These calculated values have been blurred a little, so none is exact

1. 4H-SiC (P63mc, #186), nearest-neighbor Sc_Si–F_C pair: approximate HSE06 (2+/+) CTL above the VBM 2.05 eV
2. monoclinic Ga2O3, nearest-neighbor Mg_Ga–Be_Ga pair: approximate HSE06 pair binding energy (> 0 is attractive) for Be_Ga^{0} + Mg_Ga^{-} ⇌ (Be_Ga–Mg_Ga)^{-} 0.38 eV
3. m-HfO2, nearest-neighbor W_Hf–S_O pair: approximate HSE06 (remark: a level of S_O–W_Hf may be missing) pair binding energy (> 0 is attractive) for S_O^{0} + W_Hf^{0} ⇌ (S_O–W_Hf)^{0} 0.72 eV